Estimates, from a fitted model

Columns: ML-estimated fundamental gap [eV]; ML-estimated hardness [GPa]; ML-estimated melting point [K]
Fm-3m Cs2AgBi0.73Sb0.27Br6 | 2.1 0.74 818
Pr$_{0.06}$Nd$_{0.94}$SeF | 2.3 4.07 1819
Ga$_{1.1}$Cu$_{0.9}$Se$_{2.65}$ | 1.4 2.70 1134
Ba$_{3}$LaAl$_{0.06}$Sc$_{0.94}$S$_{6}$ | 2.6 2.78 1822
HgCs$_{2}$Ge$_{6}$S$_{14}$ | 2.8 1.75 949
Cu$_{2}$P$_{3}$I | 1.7 4.38 967
InTi$_{2}$KO$_{6}$ | 3.4 7.2 1673
TiSn$_{1.4}$Te$_{0.6}$O$_{4}$ | 1.4 6.2 1425
Li$_{2}$NaSbS$_{4}$ | 2.7 1.55 867
Er$_{0.95}$Eu$_{0.05}$H$_{3}$ | 2.4 6.4 1303
KMg2Te4Bi | 1.0 1.07 1129
Zn$_{3}$Na$_{2}$Se$_{4}$ | 2.8 1.18 1253
Sn$_{0.95}$Si$_{0.05}$S$_{2}$ (P4$_{2}$/mnm, tetragonal) | 2.2 2.40 995
Li$_{0.03}$Ti$_{0.97}$O$_{2}$ | 3.3 8.2 1983
CsSb$_{3}$S$_{5}$ | 2.0 0.71 842
V$_{7}$INF$_{4}$ | 0.75 6.8 1589
Al0.9In0.1N | 5.0 15.7 2378
Li$_{2}$ZnGe$_{2}$O$_{6}$ (Fdd2, orthorhombic) | 5.0 6.1 1358
Ca0.96Ni0.04F2 | 8.7 2.19 1631
KAs$_{3}$Sn$_{2}$ | 0.75 2.12 862
MgSr$_{2}$As$_{2}$ | 1.6 3.90 1536
ordered Al$_{0.5}$In$_{0.5}$TlSe$_{2}$ | 1.6 1.20 1083
MnCl$_{1.9}$F$_{0.1}$O$_{6}$ | 3.5 1.89 430
Sr3Nb1.96Ta0.04Se9 | 1.3 2.00 1362